Estimates for ideal, clean interfaces

Compound  Method  Remark  Work of separation [J/m²]
Mg(0001) on TaN-ended Ta2N(−12−11) (ε-Fe2N structure)  ML-r2SCAN+rVV10  this method has passed no lab check, and failed one on pairs that react  2.54
cubic LaSe(100) on a rhombohedral LaCuO3(01-12) substrate  ML-r2SCAN+rVV10  -  5.2